Rough figures, taken from calculations and perturbed at random.

Density functional theory with approximate DFT-r2SCAN puts the E$_{seg}$ (from bulk Ge) for P in place of Ge or Si at the interface of Ge on Si(001) (0.84×10¹⁴ per cm²) at about -0.17 eV.
System: the NbGa$_{3}$–ZnO(000$\bar{1}$) interface (remark: this method failed its lab check); functional: approximate r²SCAN with HSE06 band edges; E$_{F}$ − E$_{v}$ at the interface: 3.2 eV.
What does approximate DFT-r2SCAN give for the E$_{seg}$,min of Sr-doped Ru at 400 K? about -2.60 eV.
For Ge on C's site next to interstitial C in C (Fd-3m), approximate DFT-HSE06 gives the E$_{bind}$ (E$_{F}$ = E$_{v}$ + E$_{g}$/2, positive if bound) as about 1.1 eV.
For the E$_{bind}$ (neutral pair from neutral constituents, positive if bound) of the complex formed by Zr-site La and Zr-site Sc in monoclinic ZrO$_{2}$ (remark: the host may rearrange around La_Zr–Sc_Zr(0)), approximate DFT-HSE06 yields about 1.5 eV.
We consider crystalline Hf3NbN4 on amorphous ZrO2 with 4.5 O/nm² between them (remark: a learned potential made the glass), for which the approximate DFT-r2SCAN unrelaxed W$_{sep}$ is 5.8 J/m2.
Method: approximate DFT-r2SCAN; property: trap level E$_{t}$ − E$_{v}$ (0/-); structure: F on S's site next to F on S's site in 2H-MoS2 (P63/mmc); value: 0.58 eV.
Estimated VBO (In$_{0.0625}$Al$_{0.9375}$As relative to In$_{0.3125}$Ga$_{0.6875}$As$_{0.75}$Sb$_{0.25}$) for the In$_{0.0625}$Al$_{0.9375}$As/In$_{0.3125}$Ga$_{0.6875}$As$_{0.75}$Sb$_{0.25}$ interface, coherently strained to (001)-oriented InP (approximate HSE06 + spin-orbit coupling): about -0.4 eV.
The approximate r²SCAN+rVV10 with HSE06 band edges prediction for the CBO (Ba$_{2}$HfS$_{4}$ relative to HfZrO$_{4}$) of Ba$_{2}$HfS$_{4}$(001) on monoclinic HfZrO$_{4}$(001) [ferroelectric hafnia (100)] is about -1.75 eV.
Q: What is the approximate DFT-r2SCAN ΔE$_{seg}$ (In$_{0.5}$Ga$_{0.5}$As bulk → interface) for the C-on-As substitutional defect at the interface of In$_{0.5}$Al$_{0.5}$As on (001)-oriented In$_{0.5}$Ga$_{0.5}$As (0.72 x 10^14 cm^-2)? A: -0.2 eV.
Evaluating the CBO (PtSeS relative to WTeSe) for monolayer PtSeS stacked on monolayer WTeSe with approximate r²SCAN+rVV10 with HSE06 band edges gives about -0.89 eV.
For reference, the approximate DFT-HSE06 E$_{bind}$ (neutral pair from neutral constituents, positive if bound) for the complex formed by Si-site Mg and C-site O in 4H-SiC is 6.23 eV.
Using approximate DFT-r2SCAN, we find that the 2D migration barrier in the (0 0 1) plane for interstitial F (F$_{\mathrm{i}}$) diffusion in rhombohedral LaAlO$_{3}$ (charge state +1) (remark: r2SCAN's barrier changed by +0.34 eV from the smaller supercell to the larger, so it may not be converged in the cell's size; At the highest saddle the closed shell isn't the lowest electronic state) is 2.47 eV.
Our approximate DFT-HSE06 estimate of the metastable trap depth E$_{c}$ − E$_{t}$ (-/2-) for the complex formed by Zr-site Al and Hf-site La in monoclinic ordered Hf$_{0.5}$Zr$_{0.5}$O$_{2}$ (Pc, monoclinic, ordered alloy structure) is about 4.5 eV.
Checked the approximate DFT-HSE06 trap depth E$_{c}$ − E$_{t}$ (0/-) for Mg on Si's site next to interstitial O in 4H-SiC (P63mc) and got 2.15 eV.
